* amorphous As16Te53S18Se13: ML-r2SCAN+rVV10 (remark: a learned potential made the glass) Young's modulus 17.5 GPa
* Fe77Co13Zr10 glass: ML-r²SCAN (remark: a learned potential made the glass; the modulus is about 15% above a fully relaxed glass's) Young's modulus 138 GPa
* amorphous Al0.74P0.26O1.346N0.276: ML-r2SCAN+rVV10 (remark: a learned potential made the glass) Young's modulus 141 GPa
* amorphous 50.9Al2O3–21.6B2O3–27.6SiO2 (mol%): ML-r2SCAN+rVV10 (remark: a learned potential made the glass) Young's modulus 102 GPa
* amorphous P0.87B0.13O2.13N0.16: ML-r2SCAN+rVV10 (remark: a learned potential made the glass) Young's modulus 58 GPa
* amorphous Ge33Mg8Se59: ML-r2SCAN+rVV10 (remark: a learned potential made the glass) Young's modulus 23.7 GPa
* amorphous Zr80H20 (density 2.713 g/cm³): ML-r2SCAN+rVV10 (remark: a learned potential made the glass) Young's modulus 105 GPa
* amorphous 55PbO–29GeO2–16MgO (mol%): ML-r2SCAN+rVV10 (remark: a learned potential made the glass) Young's modulus 40.6 GPa
* amorphous Hf0.48Si0.31Al0.21O1.45N0.297: ML-r2SCAN+rVV10 (remark: a learned potential made the glass) Young's modulus 135 GPa
* amorphous W81Pd13Si6 oxide: ML-r2SCAN+rVV10 (remark: a learned potential made the glass) Young's modulus 40.0 GPa
* amorphous 65.2SiO2–26.1ZrO2–8.7Al2O3 (mol%): ML-r2SCAN+rVV10 (remark: a learned potential made the glass) Young's modulus 78 GPa
* amorphous 60Al2O3–30P2O5–10La2O3 (mol%): ML-r2SCAN+rVV10 (remark: a learned potential made the glass) Young's modulus 92 GPa
* amorphous In19B37N23C21 (density 2.525 g/cm³): ML-r2SCAN+rVV10 (remark: a learned potential made the glass) Young's modulus 208 GPa
* amorphous Sb33Ge18Se49: ML-r2SCAN+rVV10 (remark: a learned potential made the glass) Young's modulus 23.1 GPa
* amorphous Si57Ni23Sr20 oxynitride with 39% N: ML-r2SCAN+rVV10 (remark: a learned potential made the glass) Young's modulus 99 GPa
* Ga43Mo23Pd34 glass: ML-r²SCAN (remark: a learned potential made the glass; the modulus is about 15% above a fully relaxed glass's) Young's modulus 108 GPa